Surrogate-model predictions

holmium monotelluride (100)/Sm2O2Se(01-11) junction by ML-r2SCAN+rVV10 (remark: this method failed a lab check: work of separation) => W_sep 0.9 J/m2